# Surrogate-model predictions for real and hypothetical materials (not simulated directly)

ML-r2SCAN+rVV10 run on AuZn(111)/NdGa₂(10-11) stack, fit 2 finished: work function difference (AuZn minus NdGa₂) = 0.8 eV
ML-r2SCAN+rVV10 run on ThRh₃(100)/CoSi₂(111) stack finished: work function difference (ThRh₃ minus CoSi₂) = -0.4 eV